Machine-learning estimates, not calculations

Within estimated r2SCAN+rVV10, tetragonal Pt3Ge (101) on top of tetragonal Ti3Ge (101) is found to have a work of separation of 4.5 J/m².
Au (111) on top of X2 oxyorthosilicate-type Y2SiO5 (001) was studied in estimated r2SCAN+rVV10 (remark: this method failed a lab check: a work of adhesion's change between two substrates), where its work of separation equals 0.8 J/m².